Estimates for ideal, clean interfaces

1. Na(110) on CoO-ended PtCoO2(01−11) (delafossite structure): ML-r²SCAN+rVV10 (remark: this method has passed no lab check, and failed one on pairs that react) ideal work of separation (W_sep) 1.5 J m⁻²
2. LaNbO4 (22-1) on Ag2BaGeS4 (100): ML-r²SCAN+rVV10 separation work 1 J m⁻²
3. Ta2Se (001) on Bi2MgO6 (110): ML-r²SCAN+rVV10 (remark: this method failed a lab check: work of separation) separation work 1.7 J m⁻²
4. AgMg (110)/lithium niobate-type LiTaO3 (11−20): ML-r²SCAN+rVV10 (remark: this method failed a lab check: a work of adhesion's change between two substrates) ideal work of separation (W_sep) 1.3 J m⁻²
5. B13C2 (0001) on Ga2AsP (100) [zincblende (110)]: ML-r²SCAN+rVV10 (remark: this method failed a lab check: work of separation) separation work 2.2 J m⁻²
6. Ba2HfS4 (001) on Bi2O2Se (112): ML-r²SCAN+rVV10 separation work 0.6 J m⁻²
7. NaBr (100) on AgInO2 (01-12): ML-r²SCAN+rVV10 separation work 0.5 J m⁻²
8. Ir (111)/Ti-terminated 211 MAX-type Ti2SnC (0001): ML-r²SCAN+rVV10 (remark: this method has passed no lab check, and failed one on pairs that react) ideal work of separation (W_sep) 6.1 J m⁻²
9. P-6m2 WC(11-20) on Pm-3m TbMg(100): ML-r²SCAN+rVV10 separation work 3.5 J m⁻²
10. Pd (110) on Th2N2Te (101): ML-r²SCAN+rVV10 (remark: this method failed a lab check: work of separation) separation work 2.3 J m⁻²
11. KI (100) on Ca2Ta2O7 (100): ML-r²SCAN+rVV10 separation work 0.6 J m⁻²
12. Bi2GeO5 (100) on MoO3 (100): ML-r²SCAN+rVV10 separation work 0.4 J m⁻²
13. NbIr (101) on Nb5Si3 (101): ML-r²SCAN+rVV10 separation work 4.6 J m⁻²
14. P63/mmc Hf(0001) on P63mc AlN(0001)A: ML-r²SCAN+rVV10 (remark: this method failed a lab check: work of separation) separation work 3.6 J m⁻²
15. V(110) on NbB(111) (CrB structure): ML-r²SCAN+rVV10 (remark: this method has passed no lab check, and failed one on pairs that react) ideal work of separation (W_sep) 5.3 J m⁻²
16. Pnma GdAlO3(001) on P63mc CdSe(11-20): ML-r²SCAN+rVV10 separation work 0.5 J m⁻²
17. IrO2 (110) on hexagonal NbN (10-10): ML-r²SCAN+rVV10 separation work 1.7 J m⁻²
18. P4/mbm Hf3Si2(111) on C2/m As2Te3(001): ML-r²SCAN+rVV10 (remark: this method failed a lab check: work of separation) separation work 2.6 J m⁻²
19. Pt (111)/C40-type VSi2 (0001): ML-r²SCAN+rVV10 (remark: this method has passed no lab check, and failed one on pairs that react) ideal work of separation (W_sep) 4.8 J m⁻²
20. Ag (111) on Zn (0001): ML-r²SCAN+rVV10 separation work 1.7 J m⁻²
21. VNi3 (101) on Pd4Se (100): ML-r²SCAN+rVV10 separation work 4.9 J m⁻²
22. ScS (100) on Pt5Se4 (001): ML-r²SCAN+rVV10 separation work 1.7 J m⁻²
23. P4/mmm K2PtCl4(001) on I4/mmm PbF4(001): ML-r²SCAN+rVV10 separation work 0.5 J m⁻²
24. Ta2O5 (100) on Mg2PN3 (100): ML-r²SCAN+rVV10 separation work 2.4 J m⁻²